| formula | symmetry | system | functional | remark | result |
|---|---|---|---|---|---|
| V9Hg2B16 | P-6m2 | - | ML-r2SCAN | - | predicted band gap 0.00 eV |
| MnIrZn(20-21) surface | P6_3/mmc | - | ML-r2SCAN | - | work function 4.43 eV |
| graphite–1L PdS2 interface | - | - | ML-r2SCAN+rVV10 | - | unrelaxed work of separation 0.31 J/m² |
| GdTi2O5 | Pbam | - | ML-r2SCAN+U | - | formation energy -3.46 eV per atom |
| trigonal HfTe2 (0001)/orthorhombic Sr3GeO (010) interface | - | - | ML-r2SCAN+rVV10 with HSE06 band edges | this method failed a lab check | electron barrier 0.84 eV |
| interface of BaHfxTi1−xO3 (x = 0.5) with Ba0.5Sr0.5Zr0.5Sn0.5O3 on Ba0.5Pb0.5Hf0.5Ti0.5O3(001) | - | - | an ML model of a dielectric-dependent hybrid+SOC | this method failed a lab check | hole barrier from the first layer into the second 0.54 eV |
| SmSc2Pb(001) surface | Pmma | - | ML-RPBE | - | adsorption energy of O by RPBE -2.58 eV |
| U2TiNb2OsC4 | P1 | - | ML-r2SCAN | - | formation energy -0.53 eV per atom |
| YCdInSe4 | Pm | - | ML-HSE06 | - | electronic permittivity 6.30 |
| KCoIO6 | P312 | Ni-for-O substitution, in the growth that favours it most | ML-r2SCAN with HSE06 band edges | further charges may be stable | formation energy with Fermi level in mid gap 3.28 eV |
| CdMn5Br12 | C2/m | - | ML-r2SCAN+U+rVV10 | - | predicted band gap 3.39 eV |
| CaPdSn(201) surface | Pnma | - | ML-r2SCAN | - | work function 3.42 eV |
| interface of KxAg1−xNbO3 (x = 0.5) with BaxSr1−xGeO3 (x = 0.5) on La0.5Bi0.5Al0.75Sc0.25O3(001) | - | - | an ML model of a dielectric-dependent hybrid+SOC | this method failed a lab check | electron barrier from the first layer into the second -1.07 eV |
| cubic PdAs2 (100) on top of cubic RbI (100) | - | - | ML-r2SCAN+rVV10 | this method failed a lab check | work of separation 0.28 J/m² |
| Sr3GeO(001) surface | P-1 | from the bulk band edges | ML-r2SCAN+rVV10 | - | ionization potential 2.16 eV |
| Mn4CoIr | P4/mmm | - | ML-r2SCAN | - | predicted band gap 0.00 eV |
| Rb2ZnPt2O6 | C2/m | (20-1) surface | an ML model of the study of adsorption in HSE06+D4 (starting from r2SCAN+rVV10's structures) | - | adsorption energy of COOH by HSE06+D4 -1.11 eV |
| Tb2S3 | Pnma | Zr on Tb's site | ML-HSE06 | further charges may be stable; 4f levels left out | transition level above valence band (+1/0) 1.28 eV |
| ScGaS2O8F2(102) surface | P4_2/mmc | - | ML-r2SCAN | - | ionization potential 8.43 eV |
| a-SiAsTeSe (atomic ratio Si:As:Te:Se = 6:5:38:51) | - | - | ML-r2SCAN with HSE06's shift | a learned potential made the glass; this method failed a lab check | predicted Tauc gap 0.89 eV |
| BaZnGaFe5As3 | P-42m | - | ML-r2SCAN | - | bulk modulus 74 GPa |
| GaB31N32 | Imm2 | - | ML-HSE06+D3 | - | predicted band gap 5.11 eV |
| RbAsCl6 | F-43m | - | ML-r2SCAN and r2SCAN+rVV10 | - | static dielectric constant 5.65 |
| TiMn4Al8 | Pmmn | - | ML-r2SCAN | - | predicted band gap 0.00 eV |